Output of a DFT surrogate for materials that may not exist

Compound; Symmetry; Case; Functional; Remark; Result
R3c BiFeO3(11-20) on P-4m2 HgCdTe2(100) [zincblende (110)]; -; -; ML-r2SCAN+rVV10; -; interface dipole Δ 0.20 eV
tetragonal Hf₂NiPtCu₂In₂; P4̄m2, no. 115; -; ML-DFT-r2SCAN; -; imaginary part of the interband dielectric function at 1.5 eV 26.8
amorphous As43Ge40Te17; -; -; ML-r2SCAN+rVV10; a learned potential made the glass; average coordination number 3.2
Zn6Cr2InAu9; P4/mmm; -; ML-DFT-r2SCAN; -; ρ0λ product 12.9 ×10⁻¹⁶ Ω m²
tetragonal LiTiAl₉Pt₂Rh; P4/mmm, no. 123; -; ML-DFT-r2SCAN; -; 400–700 nm absorption cross section per volume of a sphere in water in the small-particle limit 16.2 μm²/μm³
MgSc2Te4; Pnnm; at 300 K; ML-DFT-r2SCAN; -; phonon frequency below which 90% of the heat is carried 101 cm⁻¹
Ba2BP4SeF25; C2; -; ML-r2SCAN+rVV10; -; stiffness coefficient c44 9.6 GPa
NdCrO4; I4122; -; ML-DFT-HSE06; -; αel 10.4 Å³ per formula unit
Ag2Ge7; P-31m; -; ML-DFT-r2SCAN; -; minimum unscreened plasma energy over polarizations 3.29 eV
tetragonal MgAs₂; P4₃2₁2, no. 96; -; ML-DFT-r2SCAN; -; maximum g33 over all directions 2 mV m/N
triclinic KZnB₄O₆F₃; P1̄, no. 2; -; ML-r2SCAN+U; -; density of states effective mass for electrons 0.65 m₀
tetragonal Ru₆Sn₂Sb; P4/mmm, no. 123; -; ML-DFT-r2SCAN; -; R at λ = 550 nm 60.7 %